# Predictions of a model fitted to DFT for possibly hypothetical materials (not simulated directly)

At the ML-r2SCAN+rVV10 level, Ca6Y3Zr2Ti4C12 in P-3m1 shows a ΔEf of -0.44 eV atom⁻¹.

At the ML-HSE06 with spin–orbit coupling level, the interface of ZnS₀.₄₃₇₅Te₀.₅₆₂₅ with Al₀.₄₃₇₅Ga₀.₅₆₂₅As grown on InP(001) (remark: this method failed a lab check) shows a valence-band edge of the first layer above that of the second layer of -0.30 eV.